Q: What does ML-r²SCAN give for tetragonal HfPd4Hg3 (P4/mmm, no. 123)?
A: The predicted energy gap is 0.0 eV.

Task: estimate the ML-r²SCAN result for the Ge_Zr + Zr_Ge antisite pair in tetragonal Zr5Ge4 (P41212, no. 92) (charge: 0).
Answer: total energy change on exchanging the positions of two nearby atoms 4.6 eV

Task: estimate the ML-HSE06 + spin-orbit coupling result for the Mg0.375Hg0.625S/AlAs heterojunction, (110) orientation, at the in-plane lattice constant of In0.375Ga0.625As (remark: this method failed a lab check).
Answer: valence-band edge of Hg0.625Mg0.375S above that of AlAs -0.8 eV

Q: What does ML-r²SCAN give for the Ti3Cu4/Ge(111) metal-semiconductor junction?
A: The interfacial energy per unit area (γ_int) is -0.4 J m-2.

Task: estimate the ML-r2SCAN+rVV10, without spin-orbit coupling, over all directions result for AlInSeS6 (R3).
Answer: average electron effective mass 0.6 m₀

Q: What does ML-HSE06 give for the (010) surface of Ba2PrGaSe5 (Cmc21) (from the bulk band edges) (remark: 4f levels left out)?
A: The ionization energy is 6.3 eV.

Q: What does ML-r²SCAN give for the LuB2/Ge(110) metal-semiconductor junction?
A: The interfacial energy per unit area (γ_int) is 1.0 J m-2.

Q: What does an ML model of a dielectric-dependent hybrid + spin-orbit coupling give for the β-Ga2O3/β-Al0.75In0.5Ga0.75O3 heterojunction, (010) orientation, at the in-plane lattice constant of β-Al0.25Ga1.75O3 (remark: this method failed a lab check)?
A: The conduction-band edge of β-Al0.75In0.5Ga0.75O3 above that of β-Ga2O3 is -0.1 eV.

Task: estimate the ML-r²SCAN result for the (100) facet of orthorhombic Ni2Sn3Ge2 (Pbcm, no. 57).
Answer: surface formation energy 0.7 J m-2

Task: estimate the ML-r²SCAN result for Tm3Ti on amorphous SiO2 (remark: a learned potential made the glass; this method failed a lab check).
Answer: effective work function 3.3 eV

Q: What does ML-r²SCAN give for Ni4Al3 (R-3)?
A: The predicted energy gap is 0.0 eV.

Q: What does ML-HSE06, on the structure from r2SCAN+U give for orthorhombic sodium calcium orthosilicate (Pmn21, no. 31)?
A: The electronic part of the relative permittivity (ε_el) is 2.4.

Task: estimate the ML-r2SCAN+rVV10 result for amorphous (GeO2)0.608(In2O3)0.17(ZnO)0.222 (remark: a learned potential made the glass).
Answer: E 84 GPa

Q: What does ML-r²SCAN give for amorphous Zn55S28In17 oxide (remark: a learned potential made the glass)?
A: The dielectric constant κ (static) is 11.

Q: What does ML-HSE06 + spin-orbit coupling give for the InAs/Mg0.1875Zn0.8125Te heterojunction, (001) orientation, at the in-plane lattice constant of GaSb (remark: this method failed a lab check)?
A: The conduction-band edge of Zn0.8125Mg0.1875Te above that of InAs is 1.6 eV.

Task: estimate the ML-r²SCAN result for the (102) facet of tetragonal Al3Cu4Mg (P4/mmm, no. 123).
Answer: r²SCAN adsorption energy of H -0.2 eV